Calculated results with some random noise added

Within approximate HSE06, P on C's site next to interstitial O in 4H-SiC in P63mc (remark: P_C–O_i(+1) is lower with its parts further apart) is found to have a trap level Et − Ev (+/-) of 2.05 eV.
Within approximate HSE06, Ca on Al's site next to Li on Al's site in wurtzite AlN in P63mc is found to have a trap level Et − Ev (2-/3-) of 2.78 eV.
Within approximate HSE06, F on O's site next to N on O's site in β-Ga2O3 in C2/m (remark: F_O–N_O(+4) may not be converged) is found to have a trap level Et − Ev (4+/2+) of 0.18 eV.
Within approximate HSE06, C on O's site next to N on O's site in HfO2 in Pca21 (remark: C_O–N_O(+5) may not be converged) is found to have a trap level Et − Ev (5+/3+) of 2.34 eV.
The V_O–Y_Al pair in α-aluminium oxide in R-3c was studied in approximate HSE06 (remark: a lower state of Y_Al–v_O(+3) may be missing), where its trap level Et − Ev (3+/2+) equals 0.22 eV.
The C_i–N_Si pair in diamond cubic elemental silicon in Fd-3m was studied in approximate HSE06, where its trap level Et − Ev (+/0) equals 0.33 eV.
The V_O–Al_Zr pair in hafnium zirconate in Pc (an ordered alloy) was studied in approximate HSE06, where its trap level Et − Ev (+/0) equals 4.02 eV.
Within approximate HSE06, Sc on Zr's site next to a vacancy of O in monoclinic ZrO2 in P21/c is found to have a trap level Et − Ev (0/-) of 4.23 eV.
Within approximate HSE06, the H_i–F_O pair in wurtzite zinc(II) oxide in P6_3mc (remark: F_O–H_i(+2) is lower with its parts further apart) is found to have a trap level Et − Ev (2+/0) of 2.5 eV.
Within approximate HSE06, the V_S–Se_S pair in 2H-molybdenum(IV) sulfide (remark: Se_S–v_S(-1) has its parts in two layers; at or just beyond a band edge in HSE06) is found to have a trap level Et − Ev (-/2-) of 1.8 eV.
Ga on In's site next to Zn on In's site in bixbyite In2O3 in Ia-3 was studied in approximate HSE06 (remark: the host may rearrange around Ga_In–Zn_In(+1)), where its trap level Et − Ev (+/0) equals 0.6 eV.
Within approximate HSE06, the O_N–Be_B pair in hexagonal boron nitride (remark: at or just beyond a band edge in HSE06) is found to have a trap level Et − Ev (0/-) of 5.87 eV.